ML estimates for possibly hypothetical materials.

When the (110) face of Mg43Ir7Rh15 [P4/mbm, no. 127] is calculated with ML-r²SCAN, the electron work function is 3.6 eV.
We ran ML-r²SCAN on the (31-1) face of Sc6Ti6ON10 [C2/m, no. 12] and found that its electron work function is 2.3 eV.
We ran ML-r²SCAN on the (10-1) face of Ru3As2 [P-1, no. 2] and found that its electron work function is 4.8 eV.
When the (100) face of NiGa2 [Immm, no. 71] is calculated with ML-r²SCAN, the electron work function is 4.5 eV.